# Surrogate-model predictions

We ran ML-r²SCAN on the (110) surface of Ba6Sr3Nb2Ag2Pd10 in Pmm2 and found that its surface energy γ is 0.63 J/m².
When a (121) slab of MoInAuS4 in #2 is calculated with ML-r2SCAN+rVV10, the surface energy γ is 0.43 J/m².
When the (132) surface of Mg3Ru in Cmcm is calculated with ML-r²SCAN, the surface energy γ is 1.06 J/m².
We ran ML-r²SCAN on a (10-17) slab of SnZr4B2C2 in #160 and found that its surface energy γ is 2.02 J/m².